Rough figures, taken from calculations and perturbed at random

Within approximate HSE06, Sr substituting for Hf next to W in place of one Hf atom in Hf0.5Zr0.5O2 in hafnia's polar orthorhombic form, with Hf and Zr in alternate (001) planes is found to have a -1/-2 charge-state transition energy above the VBM of 4.27 eV.
Within approximate HSE06, Al at a site normally held by Hf adjacent to a single Ta atom replacing Hf in monoclinic HfO2 (space group P21/c) is found to have a E_C − ε(0/-1) of 0.6 eV.
Interstitial Ag with charge +1 in SiC (space group F-43m) (3C) was studied in approximate r2SCAN, where its energy barrier for diffusion (excluding formation) (in all three dimensions) equals 1.83 eV.
The Ge_Zr-La_Zr pair in monoclinic ZrO2 was studied in approximate HSE06 (remark: the host may rearrange around Ge_Zr–La_Zr(+1)), where its +1/0 charge-state transition energy above the VBM equals 0.3 eV.